crystal, space group, system, method, ΔE_COOH* (BEEF-vdW) [eV]
rhombohedral Sc3AlAs, R-3m, (0001)-oriented surface, "ML-BEEF-vdW, on RPBE's structures", -2.51